Estimates, from a fitted model

Each compound, then its ML-estimated energy gap [eV]
AgHg2Al0.99Ga0.01Te4 = 0.70
K₃Na₀.₇Ag₀.₃Sn₃Se₈ = 2.03
YbH₂Cl₀.₉₆Br₀.₀₄O₂ = 4.01
NaZrCuS3 = 1.51
Fe₀.₇Zn₀.₃O = 1.97
As₀.₉₆Ga₀.₀₄PPd = 0.62
Eu2Al4Tl6Se3S17 = 1.67
LiPt₂(AsO₄)₃ = 2.50
Fe2Te0.9O0.1Se = 0.58
Zn₀.₉Mn₀.₁Se₂ = 1.82
Ba₃GeBi₂O₈ = 3.05
Rb4.8Cs1.2Ho21Te34Cl = 1.22
orthorhombic C₁₄H₈Ga₁.₉₇Y₀.₀₃OTe₂ (Pna2₁) = 1.98
Ta₂CuPS₁₀ = 1.60
TlSn0.2Pb0.8I3 (Cmcm) = 2.03
Si0.35Sn0.65O2 = 4.56
RbZn₂AlTe₄ = 2.18
Cd0.85Ba0.15Cr2Se4 (Fd-3m) = 1.22
CsLaGeSe4 = 2.54
RbB0.25Al0.75H4 (P42/nmc) = 5.77
Cs₂Ge₃Al₀.₀₆Sb₁.₉₄S₁₀ = 2.45
CrFeTe₂O₆ = 2.39
Rb2TeCl4I2 = 1.89
monoclinic CsGaO₃ (P2₁/c) = 4.14